monoclinic Ni₄CaNdH₇ (No. 10) | ML-r2SCAN (remark: 4f moments left out) | lead of parallel spins over the best other order: -2 meV per magnetic atom
triclinic ZrRhFeSe₅ (No. 2) | ML-r2SCAN+U | lead of parallel spins over the best other order: -104 meV per magnetic atom